ordered Rb0.5Na0.5Ge (space group P21/c) | ML-r²SCAN | energy separation ΔE to the next valence band 0.00 eV
Ag3AlLi6Se5 (space group Pnma) | ML-r²SCAN+rVV10 | energy separation ΔE to the next valence band 0.02 eV
Au2MgSiSe3S (space group P1) | ML-r²SCAN+rVV10 | energy separation ΔE to the next valence band 0.59 eV
AlLaSr2Se5 (space group Cmc21) | ML-r²SCAN+rVV10 | energy separation ΔE to the next valence band 0.00 eV
C28F32ZnO9 (space group C2) | ML-r²SCAN+rVV10 | energy separation ΔE to the next valence band 0.04 eV
Ti3Si2O25V6 (space group P-31c) | ML-r²SCAN | energy separation ΔE to the next valence band 0.00 eV
RhAl7Y8O24 (space group P-1) | ML-r²SCAN | energy separation ΔE to the next valence band 0.03 eV
Sn18H20N4O4 (space group P2) | ML-r²SCAN+rVV10 | energy separation ΔE to the next valence band 0.08 eV
AgTbTe2 (space group P-421m) | ML-r²SCAN+rVV10 | energy separation ΔE to the next valence band 0.20 eV
GdY7Ag8S8O8 (space group R-3m) | ML-r²SCAN | energy separation ΔE to the next valence band 0.00 eV
NaLi2YBr6 (space group C2) | ML-r²SCAN+rVV10 | energy separation ΔE to the next valence band 0.01 eV
Zn2Ga2O5 (space group P63/mmc) | ML-r²SCAN | energy separation ΔE to the next valence band 0.00 eV
CaLa2Se4 (space group C2/c) | ML-r²SCAN | energy separation ΔE to the next valence band 0.01 eV
Cr3La2O12 (space group P-421m) | ML-r²SCAN | energy separation ΔE to the next valence band 0.00 eV
ScYH2O2 (space group I-42d) | ML-r²SCAN | energy separation ΔE to the next valence band 1.09 eV
Ga2Mg2Te5 (space group I41/amd) | ML-r²SCAN+rVV10 | energy separation ΔE to the next valence band 0.00 eV
InK2CsCl4 (space group Fmmm) | ML-r²SCAN+rVV10 | energy separation ΔE to the next valence band 1.45 eV
Pb2TiZrF12 (space group P3) | ML-r²SCAN | energy separation ΔE to the next valence band 0.48 eV
Se3P13 (space group P1) | ML-r²SCAN | energy separation ΔE to the next valence band 0.23 eV
RbTlCr2O8 (space group I-4m2) | ML-r²SCAN | energy separation ΔE to the next valence band 0.01 eV
AuCuK2CsS4 (space group Cmme) | ML-r²SCAN+rVV10 | energy separation ΔE to the next valence band 0.03 eV
RhAuSe2 (space group R-3m) | ML-r²SCAN | energy separation ΔE to the next valence band 0.00 eV
W5Gd2Ba2O20 (space group Pbam) | ML-r²SCAN | energy separation ΔE to the next valence band 0.00 eV
ThLi2Cs2Se4 (space group C2/m) | ML-r²SCAN+rVV10 | energy separation ΔE to the next valence band 0.05 eV
Ba2Na4Al10Si10Pb2O41 (space group P-1) | ML-r²SCAN | energy separation ΔE to the next valence band 0.01 eV
V2ErNa3O8 (space group P21/c) | ML-r²SCAN | energy separation ΔE to the next valence band 0.00 eV
Gd4Zr3O12 (space group P1) | ML-r²SCAN | energy separation ΔE to the next valence band 0.01 eV
K2Al2O9As2 (space group P-1) | ML-r²SCAN | energy separation ΔE to the next valence band 0.01 eV
BiBa3P (space group Pnma) | ML-r²SCAN+rVV10 | energy separation ΔE to the next valence band 0.00 eV
C32H24Br4S8O10Zn (space group P-1) | ML-r²SCAN+rVV10 | energy separation ΔE to the next valence band 0.06 eV
ordered Rb0.5K0.5Br (space group R-3m) | ML-r²SCAN+rVV10 | energy separation ΔE to the next valence band 0.00 eV
FrReF8 (space group P4/nmm) | ML-r²SCAN | energy separation ΔE to the next valence band 0.00 eV